A fitted model's guesses (not simulated directly).

amorphous Ta47Si45Ti8 oxynitride with 11% N / ML-DFT-r2SCAN (remark: a learned potential made the glass) / formation energy per atom (ΔE_f): -2.70 eV atom⁻¹